Neural-network predictions for known or invented materials (not simulated directly)

At the ML-HSE06 + spin-orbit coupling level, InAs/In0.5Al0.5As0.625Sb0.375, (001) orientation, at the in-plane lattice constant of GaAs0.25Sb0.75 (remark: this method failed a lab check) shows an E_c(second layer) - E_c(first layer) of 0.83 eV.

According to ML-DFT (r2SCAN), BaCa2Y6O12 (P-6) has an isotope-pure κ_ph at T = 300 K, averaged over directions (BTE, r2SCAN) of 3.15 W m-1 K-1.

According to ML-hybrid DFT (HSE06), RbReCl4 (Cmcm) has a predicted E_gap of 1.61 eV.

At the ML-r²SCAN+rVV10 with HSE06 band edges level, Rh(111) bonded to wurtzite-type ZnO(10−10) shows an n-type barrier height of 0.47 eV.

At the ML-r²SCAN+rVV10 with HSE06 band edges level, tetragonal YSi2(103)/tetragonal Zr3GeO8(101) (remark: this method failed a lab check) shows an n-type barrier height of 1.46 eV.

According to ML-r²SCAN+rVV10 with HSE06 band edges, P63mc ZnO(10-10) on Amm2 BaTiO3(100) has an E_v(film) - E_v(substrate) of 0.37 eV.

According to ML-DFT (r2SCAN), HfZrSc6Pt4 (Pmc21) has a formation enthalpy of -0.96 eV per atom.

At the ML-r²SCAN+rVV10 level, C16H14CdN6S4 (P-1) shows a hole effective mass of 8.1 m_0.

At the ML-DFT (r2SCAN) level, Cu2CdB2O6 (P2) shows a G of 34.1 GPa.

According to ML-r²SCAN+rVV10, Ga2TeSe2(110) (I41md) (from the bulk band edges) has a valence band maximum below the vacuum level of 5.59 eV.

According to ML-r²SCAN+rVV10, Sc4Te7 (R-3m) has a bulk modulus K of 30.1 GPa.

According to ML-r²SCAN+rVV10 with HSE06 band edges, Co(0001) on SnO2(110) (rutile structure) has an n-type barrier height of -0.17 eV.

According to ML-r²SCAN with HSE06 band edges, the point defect Hg_Tl in TlNdO3 (Ibca) (in the growth environment that most promotes this defect) (remark: further charges may be stable) has an energy of defect formation with the Fermi level at the gap centre of 1.13 eV.

At the ML-DFT (r2SCAN) level, a dilute Bi solute in Ti (Im-3m) shows a heat of solution with respect to the pure elemental solute of -0.63 eV.

According to ML-DFT (r2SCAN), VPd15B8 (P-1) has a ħω_p of 2.67 eV.

At the ML-HSE06 + spin-orbit coupling level, Al0.75Ga0.25As0.9375P0.0625/Al0.1875Ga0.8125As0.5625Sb0.4375 on InP(001) (remark: this method failed a lab check) shows an E_v(first layer) - E_v(second layer) of -0.56 eV.

At the ML-r²SCAN+U+rVV10 level, NiV2F12 (P21) shows a hole effective mass of 21.1 m_0.

According to an ML model of the study of adsorption in HSE06+D4 (starting from r²SCAN+rVV10's structures), MgZr2Ta3B6(10-14) (P-3m1) has an energy change on oxygen adsorption using the HSE06 hybrid functional with Grimme's D4 dispersion of -2.88 eV.

According to ML-hybrid DFT (HSE06), the point defect N_Te in SnTeO4 (Pnc2) (remark: further charges may be stable) has a donor level (+/0) above E_v of 0.64 eV.

According to ML-r²SCAN+rVV10, amorphous Sn0.47Hf0.25Mg0.17W0.11O1.94 (remark: a learned potential made the glass) has an elastic modulus of 120 GPa.

According to an ML model of the study of adsorption in HSE06+D4 (starting from r²SCAN's structures), the (100) surface of CaNb3V3Se9 (Pna21) has an energy change on hydrogen adsorption using the HSE06 hybrid functional with Grimme's D4 dispersion of -0.35 eV.

At the ML-hybrid DFT (HSE06) level, the (211) surface of HfZrO4 (I41/a) (from the bulk band edges) shows a valence band maximum below the vacuum level of 8.51 eV.

According to ML-DFT (r2SCAN), the S–Te antisite pair in ZnHgTeS (P-4m2) (charge: 0) has an energy cost of swapping two nearby atoms of -0.09 eV.

According to ML-DFT (r2SCAN), Lu5Si3(010) (Immm) has a surface energy σ of 1.38 J/m2.

According to ML-r²SCAN+rVV10 with HSE06 band edges, tetragonal BaO2(001) on a tetragonal BaSrTi2O6(110) [perovskite (100)] substrate has an E_v(film) - E_v(substrate) of 0.62 eV.

At the ML-DFT (r2SCAN) level, PrBi2O4I (P4/mmm) (at 300 K) shows an isotopically pure κ_ph of 5.1 W m-1 K-1.

At the ML-DFT (r2SCAN) level, Cs3YbF8 (I4/mmm) shows a m_e* of 39 m_0.

According to ML-r²SCAN with HSE06 band edges, the ReB2/InGaP2(110) interface (remark: this method failed a lab check) has an n-type barrier height of 0.61 eV.

At the ML-HSE06 with spin-orbit coupling where it matters, over all directions level, Ge8Te7S (R3m) shows a m_e* of 0.217 m_0.

According to ML-DFT (r2SCAN), GdGaSn2 (Cmcm) has a G of 30.3 GPa.

At the ML-r²SCAN+rVV10 level, amorphous In33Ta28Zr26Sn13 oxide (remark: a learned potential made the glass) shows a ρ of 6.88 g/cc.

According to ML-r²SCAN+rVV10, Rh(111) on Ta-ended TaN(10−12) (tungsten carbide structure) (remark: this method failed a lab check) has a work of separation W_sep of 5.23 J/m2.